# Predictions of a model fitted to DFT for known or invented materials (not calculations)

Compound, Space group, Method, Hole effective mass [mₑ]
KCaAs, Pnma, ML-r2SCAN+rVV10, 4